Rough figures, taken from calculations and perturbed at random.

This section concerns migration of the C(O)–V(O) pair in α-quartz silica (charge state 0, unpaired electrons: 2) (remark: The r2SCAN search in the smaller supercell gave a path whose top lies 0.2 eV above this path's highest saddle in that same cell), whose energy barrier for three-dimensional migration in approximate DFT-HSE06 is 4.4 eV.
Entry for the tantalum-yttrium pair (Ta(Hf)–Y(Zr)) in HZO (No. 7, ordered alloy): approximate DFT-r2SCAN ε(0/−1) − Ev = 3.71 eV.
[approximate DFT-HSE06] The energy barrier for three-dimensional migration for tin hopping between interstitial positions in fluorite-type calcium fluoride (charge state 0) (remark: r2SCAN's barrier changed by -0.34 eV from the smaller supercell to the larger, so it may not be converged in the cell's size) is about 0.7 eV.
This section concerns the hafnium-hafnium pair (Hf(La)–Hf(La)) in A-type lanthanum oxide (remark: a level of Hf_La(0) may be missing), whose E_bind for neutral pair from neutral constituents (positive if bound) in approximate DFT-HSE06 is about 1.0 eV.
Q: What is the approximate r2SCAN+rVV10 ideal work of separation for W(100) [Im-3m]/cubic In2O3(100) (remark: this method failed a lab check: work of separation)? A: 3.02 J/m².
With approximate r2SCAN+rVV10 with HSE06 band edges, the VBO (Cu2GeSe3 − InSb) for the monoclinic Cu2GeSe3(010)/cubic InSb(110) heterojunction is -0.03 eV.
The table lists the approximate r2SCAN+rVV10 with HSE06 band edges CBO (SrFI − Bi2Te3) for the SrFI/Bi2Te3 vdW heterojunction as about 3.33 eV.
With exchange and correlation described by approximate r2SCAN+rVV10 with HSE06 band edges, the VBO (InAs − RbN3) for the cubic InAs(100)/tetragonal RbN3(001) heterojunction is about 1.12 eV.
For reference, the approximate DFT-HSE06 metastable ε(−3/−4) − Ev for the oxygen-oxygen pair (O(i)–O(i)) in monoclinic hafnium oxide (remark: O_i–O_i(-4) may not be converged) is 2.74 eV.
Entry for the carbon-fluorine pair (C(O)–F(O)) in monoclinic zirconia (No. 14): approximate DFT-HSE06 metastable Ec − ε(+6/+5) = about 3.5 eV.
